Estimates from a network trained on simulations for known or invented materials (not simulated directly)

Q: What does ML-r²SCAN+U give for Lu2O6PtZn [No. 14]?
A: The phonon contribution to the Helmholtz free energy (T = 100 K) is 59.2 meV atom⁻¹.

Q: What does ML-r²SCAN give for Ba7Rh(BO3)6 [R-3]?
A: The phonon contribution to the Helmholtz free energy (T = 100 K) is 79.6 meV atom⁻¹.

Q: What does ML-r²SCAN give for CuFeP4 [No. 5]?
A: The phonon contribution to the Helmholtz free energy (T = 100 K) is 53.0 meV atom⁻¹.

Task: estimate the ML-r²SCAN+U+rVV10 result for vanadium(III) chloride (VCl3) [No. 2].
Answer: phonon contribution to the Helmholtz free energy (T = 100 K) 34.7 meV atom⁻¹